# Machine-learning estimates for materials that may not exist

| crystal | symmetry | case | theory | remark | ionization energy [eV] |
|---|---|---|---|---|---|
| NaNd(CO<sub>3</sub>)<sub>2</sub> | Pmc2<sub>1</sub> | (010)-oriented surface, from the bulk band edges | ML-r²SCAN | 4f levels left out | 6.68 |
| AcH<sub>3</sub> | P6<sub>3</sub>/mmc | (0001)-oriented surface, from the bulk band edges | ML-r²SCAN | - | 4.19 |
| Ca<sub>4</sub>Sb<sub>2</sub>O | I4/mmm | (001)-oriented surface, from the bulk band edges | ML-HSE | - | 4.13 |
| LiCu<sub>2</sub>PS<sub>4</sub> | I-42m | (001)-oriented surface, from the bulk band edges | ML-HSE | - | 5.66 |
| BaSn<sub>2</sub>P<sub>2</sub> | P4<sub>2</sub>mc | (001)-oriented surface, from the bulk band edges | ML-r2SCAN+rVV10 | - | 3.83 |
| Sr<sub>3</sub>CuNiO<sub>6</sub> | C2/c | (100)-oriented surface, from the bulk band edges | ML-r²SCAN | - | 3.53 |
| Ra<sub>2</sub>LiMnBO<sub>5</sub> | Pc | (21-2)-oriented surface, from the bulk band edges | ML-HSE | - | 3.52 |
| Ca<sub>2</sub>CdZnZr<sub>2</sub>Ti<sub>2</sub>O<sub>12</sub> | P4<sub>2</sub> | (210)-oriented surface, from the bulk band edges | ML-HSE | - | 7.13 |
| NiY<sub>4</sub>O<sub>7</sub> | Fd-3m | (111)-oriented surface, from the bulk band edges | ML-r2SCAN+U | - | 5.09 |
| Sr<sub>2</sub>SnS<sub>3</sub> | Immm | (010)-oriented surface, from the bulk band edges | ML-r2SCAN+rVV10 | - | 3.99 |
| BaYCuS<sub>3</sub> | Pnma | (001)-oriented surface, from the bulk band edges | ML-r²SCAN | - | 2.38 |
| Mg<sub>2</sub>GdSbN<sub>4</sub> | Pmn2<sub>1</sub> | (201)-oriented surface, from the bulk band edges | ML-HSE | - | 5.00 |
| AgBiMo2O8 | C2/m | (11-2) surface, from the bulk band edges | ML-HSE | - | 7.63 |
| Gd4CuNi3O10 | P21 | (10-2) surface, from the bulk band edges | ML-HSE | - | 5.71 |
| CdHgCa<sub>2</sub>Se<sub>4</sub> | I-42m | (001)-oriented surface, from the bulk band edges | ML-HSE | - | 6.57 |
| Y<sub>2</sub>CoFeO<sub>6</sub> | P2<sub>1</sub>/c | (10-1)-oriented surface, from the bulk band edges | ML-r2SCAN+U | - | 5.88 |
| FeNb<sub>2</sub>O<sub>6</sub> | P4<sub>2</sub>/mnm | (110)-oriented surface, from the bulk band edges | ML-HSE | - | 6.43 |
| SrMgGe | Pnma | (101)-oriented surface, from the bulk band edges | ML-r²SCAN | - | 2.45 |
| Ga<sub>2</sub>Ti<sub>2</sub>O<sub>7</sub> | P2<sub>1</sub>/c | (10-1)-oriented surface, from the bulk band edges | ML-HSE | - | 8.95 |
| MgC<sub>4</sub>N<sub>6</sub> | Pnma | (001)-oriented surface, from the bulk band edges | ML-r2SCAN+rVV10 | - | 7.34 |
| CeNi<sub>2</sub>F<sub>8</sub> | C2/m | (510)-oriented surface, from the bulk band edges | ML-r2SCAN+U+rVV10 | - | 8.40 |
| Ba<sub>2</sub>Si | Fm-3m | (111)-oriented surface, from the bulk band edges | ML-r²SCAN | - | 1.98 |
| CsKMo<sub>3</sub>O<sub>10</sub> | P-1 | (001)-oriented surface, from the bulk band edges | ML-r²SCAN | - | 6.79 |
| Zn<sub>2</sub>Ge<sub>3</sub>O<sub>8</sub> | C2/m | (100)-oriented surface, from the bulk band edges | ML-r2SCAN+U | - | 6.66 |